Values estimated by a neural network for materials that may not exist.

compound, method, unrelaxed work of separation W_sep [J m-2]
Pd (111)/1L WSSe (S side down), ML-r²SCAN+rVV10, 1.32
Ag (111)/1L Bi2Se3, ML-r²SCAN+rVV10, 0.78
monolayer GeS on MoSi2(110), ML-r²SCAN+rVV10, 1.44
VS2/1L α-In2Se3 (octahedral In down), ML-r²SCAN+rVV10, 0.25
Pd (100)/1L GeS, ML-r²SCAN+rVV10, 2.96
Tl (0001)/1L ZrSe2, ML-r²SCAN+rVV10, 0.62
Cd (0001)/1L MoSi2N4, ML-r²SCAN+rVV10, 0.35
monolayer PbI2 on Ti3C2Cl2, ML-r²SCAN+rVV10, 0.19
PdBi2/1L MoS2, ML-r²SCAN+rVV10, 0.37
VS2/1L phosphorene, ML-r²SCAN+rVV10, 0.33
Co (0001)/1L SnSe, ML-r²SCAN+rVV10, 2.30
monolayer MoSi2N4 on Ta2Se, ML-r²SCAN+rVV10, 0.34